Machine-learning estimates, not calculations

rock-salt MgO, substitutional boron on the magnesium sublattice next to a Sn_Mg substitution; estimated HSE06; binding energy (positive if they attract) (Fermi level at the valence band's top) 0.01 eV
c-BAs, Cl_As-N_As pair; ML-estimated HSE06; binding energy (Fermi level at the valence band's top) 0.36 eV
β-Si3N4, Nb_Si substitutional defect in the first coordination shell of the P_Si substitutional defect; surrogate HSE06; binding energy (positive if they attract) (Nb_Si(0) + P_Si(+1) → Nb_Si–P_Si(+1)) 0.39 eV
4H-SiC, As on Si's site next to interstitial Ni; ML-estimated HSE06; fixed-charge binding energy (q = +1) 0.09 eV
zinc-blende GaP, substitutional Sc on the Ga sublattice beside substitutional N on the P sublattice; surrogate HSE06; binding energy in the neutral charge state 0.47 eV
bulk 2H-WS2, nearest-neighbor pair of a vacancy on the S site and substitutional Cl on the S sublattice; ML-HSE06; defect-pair binding energy for Cl_S(+1) + v_S(0) → Cl_S–v_S(+1) 0.06 eV
monoclinic ZrO2, vacant Zr site beside Mg at a Zr site; ML-estimated HSE06; complex binding energy for total charge -4 0.16 eV
α-quartz SiO2, vacant Si site directly beside an extra Cr atom between lattice sites; ML-HSE06; fixed-charge binding energy for v_Si(-4) + Cr_i(0) → v_Si–Cr_i(-4) 2.37 eV